formula; symmetry; case; method; remark; result
Fe2TiO5; Cmcm; (001) surface, from the bulk band edges; ML-r2SCAN+U; -; ionization potential 5.95 eV
film of crystalline Al3Ag on amorphous HfO2; -; -; ML-r2SCAN meta-GGA; "a learned potential made the glass; this method failed a lab check"; effective work function of the metal on the dielectric 3.47 eV